Machine-learning estimates, not calculations

{"formula": "bulk hexagonal BN", "case": "Si-on-N substitution and the Zr-on-B substitution on neighbouring sites", "xc": "ML-predicted HSE06", "fixed-charge binding energy (q = +4) [eV]": 0.6}
{"formula": "zinc-blende SiGe", "sg": "F-43m", "case": "nearest-neighbor pair of zinc replacing a germanium atom and substitutional oxygen on the silicon sublattice, an ordered alloy", "xc": "surrogate HSE06", "energy gain upon O_Si(0) + Zn_Ge(-2) → O_Si–Zn_Ge(-2) [eV]": 0.89}
{"formula": "Si2N2O", "sg": "Cmc21", "case": "Cr at an interstitial site and substitutional Ta on the Si site on neighbouring sites", "xc": "ML-estimated HSE06", "binding energy for E_F pinned at the valence band's top [eV]": -1.13}
{"formula": "β-Ga2O3", "sg": "C2/m", "case": "Ta-on-Ga substitution adjacent to Ta on the Ga sublattice", "xc": "ML-estimated HSE06", "binding energy (attraction positive) for Ta_Ga(0) + Ta_Ga(+1) → Ta_Ga–Ta_Ga(+1) [eV]": 0.45}
{"formula": "monoclinic HfO2", "case": "interstitial F next to interstitial Mn", "xc": "ML-estimated HSE06", "binding energy associated with F_i(-1) + Mn_i(0) → F_i–Mn_i(-1) [eV]": 0.29}
{"formula": "hafnon, HfSiO4", "case": "Fe_Hf substitutional defect immediately neighbouring a single Be atom replacing Si", "xc": "estimated HSE06", "binding energy, neutral complex from neutral partners [eV]": 0.86}
{"formula": "zinc-blende ZnS", "case": "nearest-neighbor pair of interstitial nitrogen and a vacancy on the zinc site", "xc": "estimated HSE06", "binding energy (positive if they attract) (Fermi level at the conduction band's bottom) [eV]": -1.21}
{"formula": "bixbyite In2O3", "case": "complex of the Mg_In substitutional defect and a single Ba atom replacing In at nearest-neighbour separation", "xc": "ML-predicted HSE06", "binding energy evaluated at the conduction band's bottom [eV]": -0.24}
{"formula": "diamond cubic Si", "sg": "Fd-3m", "case": "extra Mn atom between lattice sites immediately neighbouring Pt on the Si sublattice", "xc": "ML-predicted HSE06", "equilibrium binding energy at the valence band's top [eV]": 0.46}
{"formula": "alpha-Al2O3", "sg": "R-3c", "case": "Te on O's site next to interstitial Cu", "xc": "ML-estimated HSE06", "pair binding energy for a Fermi level at the valence band's top [eV]": -2.31}
{"formula": "4H-SiC", "case": "1NN complex of Pt substituting for C with the P_Si substitutional defect", "xc": "ML-HSE06", "binding energy, neutral complex from neutral partners [eV]": 2.3}
{"formula": "2H-WS2", "sg": "P63/mmc", "case": "B on the W sublattice as a nearest neighbour of a single F atom replacing S", "xc": "ML-predicted HSE06", "binding energy (positive if they attract) (B_W(-1) + F_S(+1) → B_W–F_S(0)) [eV]": 1.3}
{"formula": "fluorite CaF2", "case": "Ge at a site normally held by Ca with one Ni atom in an interstitial position as its nearest neighbour", "xc": "surrogate HSE06", "neutral complex dissociation energy [eV]": 1.26}
{"formula": "rock-salt MgO", "case": "Sb-on-Mg substitution directly beside Na substituting for Mg", "xc": "ML-HSE06", "neutral-state association energy [eV]": 5.69}
{"formula": "bulk 2H-WSe2", "case": "Se on the W sublattice adjacent to F occupying one Se site", "xc": "ML-estimated HSE06", "binding energy with the Fermi level at the conduction band's bottom [eV]": 1.06}
{"formula": "HfZrO4", "sg": "Pc", "case": "complex of the O monovacancy and Be occupying one Zr site at nearest-neighbour separation, an ordered alloy", "xc": "ML-estimated HSE06", "stabilization energy of the pair in Be_Zr(-2) + v_O(0) → Be_Zr–v_O(-2) [eV]": 0.31}
{"formula": "wurtzite GaN", "sg": "P63mc", "case": "Lu_Ga-P_Ga pair", "xc": "ML-HSE06", "binding energy (positive if they attract) (Fermi level at the valence band's top) [eV]": 0.24}
{"formula": "rutile GeO2", "case": "nearest-neighbour pair of S occupying one O site and substitutional Mg on the Ge site", "xc": "surrogate HSE06", "association energy for Mg_Ge(-2) + S_O(0) → Mg_Ge–S_O(-2) [eV]": 0.17}
{"formula": "wurtzite AlN", "sg": "P63mc", "case": "Fe_Al-Si_Al complex", "xc": "ML-estimated HSE06", "binding energy when E_F lies at the valence band's top [eV]": -0.37}
{"formula": "rhombohedral LaAlO3", "sg": "R-3c", "case": "Na in place of one La atom paired with a vacancy on the Al site", "xc": "estimated HSE06", "energy gain upon Na_La(-2) + v_Al(+2) → Na_La–v_Al(0) [eV]": 0.98}
{"formula": "diamond", "case": "As replacing a C atom next to a K_i interstitial", "xc": "ML-estimated HSE06", "pair binding energy at total charge +1 [eV]": 0.22}
{"formula": "2H-MoS2", "sg": "P63/mmc", "case": "hydrogen interstitial beside a Be_Mo substitution", "xc": "estimated HSE06", "equilibrium binding energy at the valence band's top [eV]": 1.01}
{"formula": "cassiterite (SnO2)", "case": "C on the O sublattice directly beside Ba substituting for Sn", "xc": "ML-HSE06", "binding energy (positive if they attract) (Ba_Sn(-1) + C_O(+6) → Ba_Sn–C_O(+5)) [eV]": 4.94}
{"formula": "wurtzite ZnO", "case": "Sn substituting for Zn next to an extra Li atom between lattice sites", "xc": "surrogate HSE06", "binding energy (positive if they attract) (Sn_Zn(+1) + Li_i(+1) + e⁻ → Sn_Zn–Li_i(+1)) [eV]": 0.06}